Estimates for ideal, clean interfaces

1. TmOI (001)/ScNiBi (100): estimated r2SCAN+rVV10 work of separation 0.71 J/m²
2. W₂C (111)/Ni (100): estimated r2SCAN+rVV10 work of separation 4.62 J/m²
3. Nb₃Si₂ (100)/RbBr (110): estimated r2SCAN+rVV10 (remark: this method failed a lab check: work of separation) work of separation 0.88 J/m²
4. TaMoN (001)/BaO (100): estimated r2SCAN+rVV10 (remark: this method failed a lab check: work of separation) work of separation 0.96 J/m²
5. HfRu (100)/ZnSb (010): estimated r2SCAN+rVV10 (remark: this method failed a lab check: work of separation) work of separation 3 J/m²
6. P-4m2 HgCdTe2(100) [zincblende (110)] on Pnnm PtO2(010): estimated r2SCAN+rVV10 work of separation 1.53 J/m²
7. AuSn (101̄1)/CoGa₃ (100): estimated r2SCAN+rVV10 work of separation 1.8 J/m²
8. Ni (111)/BaAu₂P₄ (001): estimated r2SCAN+rVV10 (remark: this method failed a lab check: work of separation) work of separation 3 J/m²
9. Pb₂OClF (010)/LiCoO₂ (101̄4): estimated r2SCAN+rVV10 work of separation 0.53 J/m²
10. C2/m CuAl(001) on Pm-3m YPt3(111): estimated r2SCAN+rVV10 work of separation 3.4 J/m²
11. PtSn (101̄1)/Al₅C₃N (0001): estimated r2SCAN+rVV10 (remark: this method failed a lab check: work of separation) work of separation 1.68 J/m²
12. PdCoO₂ (0001)/V₆Si₅ (110): estimated r2SCAN+rVV10 work of separation 5.14 J/m²